Estimates, from a fitted model

Columns: ML-estimated average volume per atom [Å³]; ML-estimated shear modulus [GPa]; ML-estimated thermal conductivity [W/(cm K)]; ML-estimated melting point T_m [K]
SmCuH3SO7 = 10.57, 27.2, 0.019, 950
ordered Cd0.25Mg0.25Zn0.5Se = 24.7, 20.9, 0.026, 1400
CsGa3P2 = 25.2, 25.4, 0.025, 1100
Ba2GeSe1.45Te2.55 = 34.3, 13.5, 0.0076, 1300
Gd3Ge2Se8Br = 25.5, 21.3, 0.0075, 1300
Sr2ZnO3 = 14.95, 52, 0.025, 1800
Te6H9N2ClO2 = 15.99, 9.1, 0.009, 520
ErIn9Si6Co4 = 18.39, 54, 0.09, 1100
Sr0.9Ni0.1O = 16.43, 55, 0.026, 2200
K2Rb2TeO5 = 18.57, 19.2, 0.011, 1200
In3Se4 = 25.9, 15.5, 0.037, 1100
MgCu2In = 15.64, 37.5, 1.1, 1100
Ti2Cu3I2N4 [Pca21] = 16.83, 32.5, 0.036, 1200
Ti3PbSe = 18.41, 45.4, 0.026, 1700
Cs2TcNO2F5 = 19.38, 6.6, 0.0067, 540
Zr0.06Ce0.94Ag2Ge2 = 20.2, 38.6, 0.13, 1400
Sr2InCoCu2O7 = 12.74, 55, 0.028, 1600
SmGa2Pt2 = 18.44, 30.6, 0.20, 1600
MnCr2S5 = 18.14, 36.7, 0.039, 1600
Bi2KO11Ta3 = 13.65, 67, 0.016, 1700
Ga1.94Fe0.06O3 = 10.52, 80, 0.10, 1900
CaPC2H6O4F = 9.59, 15.5, 0.011, 640
YPPbO5 = 13.54, 44.9, 0.020, 1600
HgSb2H2F14 = 13.93, 8.3, 0.010, 420
YMo6O12 = 11.49, 76, 0.051, 1900
Sn9Cl2O8F16 = 14.90, 25.8, 0.025, 1000
Y6Si4O17 = 13.00, 62, 0.045, 2200
CaFeGe4O10 = 12.42, 39.2, 0.029, 1500
AlB6 = 8.38, 122, 0.8, 1700
Na2Bi12S8I12O17 = 23.3, 17.0, 0.0074, 920
MnFeH4OF6 = 10.24, 19.4, 0.015, 670
CaHf(FeO3)2 = 11.10, 86, 0.037, 1900